Machine-learning estimates, not calculations

crystal, system, functional, remark, +1/0 ionization level above the VBM [eV]
monoclinic HfO2, nearest-neighbour pair of Ca on the Hf sublattice and a single Re atom replacing Hf, estimated HSE06, shallow levels aren't counted, 2.38